Surrogate-model predictions

Task: estimate the ML-predicted r2SCAN+rVV10 result for MoSe2(0001) covered by BaNbO3(100) (remark: this method failed a lab check: work of separation).
Answer: work of separation 1.1 J/m²

Q: What does ML-predicted r2SCAN+rVV10 give for ThSe2(101) covered by RuO2(100) (remark: this method failed a lab check: work of separation)?
A: The work of separation is 1.69 J/m².

Q: What does ML-predicted r2SCAN+rVV10 give for C2/m CoGe(001) on Fm-3m Ca(111)?
A: The work of separation is 2.68 J/m².

Q: What does ML-predicted r2SCAN+rVV10 give for LaSb(100) covered by TaMoN(001)?
A: The work of separation is 1.16 J/m².

Q: What does ML-predicted r2SCAN+rVV10 give for Fm-3m Co2MnGe(110) on P-62m TaN(10-10)?
A: The work of separation is 3.79 J/m².

Q: What does ML-predicted r2SCAN+rVV10 give for InP(110) covered by ZrAl3(101) (remark: this method failed a lab check: work of separation)?
A: The work of separation is 1.85 J/m².

Q: What does ML-predicted r2SCAN+rVV10 give for BaBiO3(10-1) covered by FeSn(20-21) (remark: this method failed a lab check: work of separation)?
A: The work of separation is 2.19 J/m².

Q: What does ML-predicted r2SCAN+rVV10 give for Fe(100) covered by Ti2C(100)?
A: The work of separation is 3.61 J/m².

Q: What does ML-predicted r2SCAN+rVV10 give for Fm-3m PbF2(111) on C2221 Y3TaO7(110)?
A: The work of separation is 1.41 J/m².

Q: What does ML-predicted r2SCAN+rVV10 give for I-42d CuInTe2(110) on F-43m NbRuSb(110)?
A: The work of separation is 1.98 J/m².

Task: estimate the ML-predicted r2SCAN+rVV10 result for the Ta2Si(101)–Y(0001) interface (remark: this method has passed no lab check, and failed one on pairs that react).
Answer: work of separation 3.25 J/m²

Task: estimate the ML-predicted r2SCAN+rVV10 result for ScAlO3(100) covered by LaPb3(110) (remark: this method failed a lab check: work of separation).
Answer: work of separation 1.53 J/m²

Task: estimate the ML-predicted r2SCAN+rVV10 result for the Mo2B(101)–Ce(001) interface (remark: this method has passed no lab check, and failed one on pairs that react).
Answer: work of separation 3.68 J/m²

Task: estimate the ML-predicted r2SCAN+rVV10 result for AgAlS2(110) covered by ZrRh3(100) (remark: this method failed a lab check: work of separation).
Answer: work of separation 2.33 J/m²

Q: What does ML-predicted r2SCAN+rVV10 give for CdSiAs2(101) covered by InGaO3(11-20)?
A: The work of separation is 0.78 J/m².

Task: estimate the ML-predicted r2SCAN+rVV10 result for ilmenite-type CaSnO3(10-14) covered by Ba3P4(010).
Answer: work of separation 0.83 J/m²

Q: What does ML-predicted r2SCAN+rVV10 give for Ti2AlN(0001) covered by CaAg(111)?
A: The work of separation is 2.42 J/m².

Q: What does ML-predicted r2SCAN+rVV10 give for the MoSi-terminated Mo3Si(001)–Sb(0001) interface (remark: this method has passed no lab check, and failed one on pairs that react)?
A: The work of separation is 1.52 J/m².

Q: What does ML-predicted r2SCAN+rVV10 give for I4/mcm Mo2B(001) on Pm-3m ZrRu(111)?
A: The work of separation is 4.7 J/m².

Task: estimate the ML-predicted r2SCAN+rVV10 result for Nb2Se(001) covered by InBi(001).
Answer: work of separation 0.6 J/m²

Task: estimate the ML-predicted r2SCAN+rVV10 result for Fm-3m Ni(100) on F-43m GaP(110) (remark: this method failed a lab check: work of separation).
Answer: work of separation 3.05 J/m²

Task: estimate the ML-predicted r2SCAN+rVV10 result for Ho(10-10) covered by Hf5Te4(110).
Answer: work of separation 1.75 J/m²

Task: estimate the ML-predicted r2SCAN+rVV10 result for Im-3m W(100) on I4/m Nb4N5(100).
Answer: work of separation 3.98 J/m²

Task: estimate the ML-predicted r2SCAN+rVV10 result for CuAlS2(110) covered by Bi(0001) (remark: this method failed a lab check: work of separation).
Answer: work of separation 0.35 J/m²